ML estimates for materials that may not exist (not simulated directly).

## Nb(110) coating on Ta2O5(111)
ML-r²SCAN+rVV10 results
remark: this method failed a lab check
contact angle (CA): 97 deg

## TiN(001) coating on GaN(11−20)
ML-r²SCAN+rVV10 results
remark: this method failed a lab check
contact angle (CA): 105 deg

## Tl(0001) on Si-ended Ti3SiC2(0001) (312 MAX structure)
ML-r²SCAN+rVV10 results
remark: this method failed a lab check
contact angle (CA): 0 deg

## Na(110) coating on AlN(10−10)
ML-r²SCAN+rVV10 results
remark: this method failed a lab check
contact angle (CA): 1 deg

## Cd(0001) coating on KBr(001)
ML-r²SCAN+rVV10 results
remark: this method failed a lab check
contact angle (CA): 112 deg

## Ir(001) coating on Ti-terminated Ti2AlN(0001)
ML-r²SCAN+rVV10 results
remark: this method failed a lab check
contact angle (CA): 12 deg

## Pb(111) coating on Pd2Si(10−11)
ML-r²SCAN+rVV10 results
remark: this method failed a lab check
contact angle (CA): 0 deg

## Sr(001) coating on Ta2Si(101)
ML-r²SCAN+rVV10 results
remark: this method failed a lab check
contact angle (CA): 0 deg

## Mo(110) on SnO2(100) (rutile structure)
ML-r²SCAN+rVV10 results
remark: this method failed a lab check
contact angle (CA): 92 deg

## Pd(001) coating on W2C(101)
ML-r²SCAN+rVV10 results
remark: this method failed a lab check
contact angle (CA): 6 deg

## Zr(0001) coating on VN(001)
ML-r²SCAN+rVV10 results
remark: this method failed a lab check
contact angle (CA): 46 deg

## Ga(010) coating on TaN-terminated Ta2N(−12−11)
ML-r²SCAN+rVV10 results
remark: this method failed a lab check
contact angle (CA): 4 deg

## TiAl(101) on Ti-ended CaTiO3(010) (orthorhombic perovskite structure)
ML-r²SCAN+rVV10 results
remark: this method failed a lab check
contact angle (CA): 92 deg

## Cu(111) coating on S-terminated Ti2SC(0001)
ML-r²SCAN+rVV10 results
remark: this method failed a lab check
contact angle (CA): 87 deg

## Cu(111) coating on SrF2(111)
ML-r²SCAN+rVV10 results
remark: this method failed a lab check
contact angle (CA): 139 deg

## Ca(111) coating on rutile-structured GeO2(101)
ML-r²SCAN+rVV10 results
remark: this method failed a lab check
contact angle (CA): 0 deg

## Cu(001) coating on BaO-terminated BaSnO3(001)
ML-r²SCAN+rVV10 results
remark: this method failed a lab check
contact angle (CA): 129 deg

## W(110) coating on TaSi2(11−21)
ML-r²SCAN+rVV10 results
remark: this method failed a lab check
contact angle (CA): 77 deg

## Cu(001) coating on SrO(001)
ML-r²SCAN+rVV10 results
remark: this method failed a lab check
contact angle (CA): 123 deg

## Al(001) on LiF(001) (rock salt structure)
ML-r²SCAN+rVV10 results
remark: this method failed a lab check
contact angle (CA): 146 deg

## Sn(100) on AlPO4(10−12) (berlinite structure)
ML-r²SCAN+rVV10 results
remark: this method failed a lab check
contact angle (CA): 123 deg

## Au(001) on ZrC(001) (rock salt structure)
ML-r²SCAN+rVV10 results
remark: this method failed a lab check
contact angle (CA): 58 deg

## CoAl(110) on NiSi2(111) (fluorite structure)
ML-r²SCAN+rVV10 results
remark: this method failed a lab check
contact angle (CA): 82 deg

## Ca(111) coating on LaAlO3(10−14)
ML-r²SCAN+rVV10 results
remark: this method failed a lab check
contact angle (CA): 0 deg

## NiAl(110) coating on K-terminated KMgF3(001)
ML-r²SCAN+rVV10 results
remark: this method failed a lab check
contact angle (CA): 147 deg

## Li(110) coating on anatase-structured TiO2(101)
ML-r²SCAN+rVV10 results
remark: this method failed a lab check
contact angle (CA): 3 deg

## CoAl(110) coating on quartz-structured SiO2(0001)
ML-r²SCAN+rVV10 results
remark: this method failed a lab check
contact angle (CA): 153 deg

## Re(0001) coating on TeO2(100)
ML-r²SCAN+rVV10 results
remark: this method failed a lab check
contact angle (CA): 119 deg

## Na(110) coating on CaWO4(001)
ML-r²SCAN+rVV10 results
remark: this method failed a lab check
contact angle (CA): 32 deg

## AgMg(110) on MgGa2O4(001) (spinel structure)
ML-r²SCAN+rVV10 results
remark: this method failed a lab check
contact angle (CA): 95 deg

## Cu(001) on N-ended Ti3AlN(001) (antiperovskite structure)
ML-r²SCAN+rVV10 results
remark: this method failed a lab check
contact angle (CA): 63 deg

## Bi(0001) on Ti-ended Ti5Si3(0001) (Mn5Si3 structure)
ML-r²SCAN+rVV10 results
remark: this method failed a lab check
contact angle (CA): 0 deg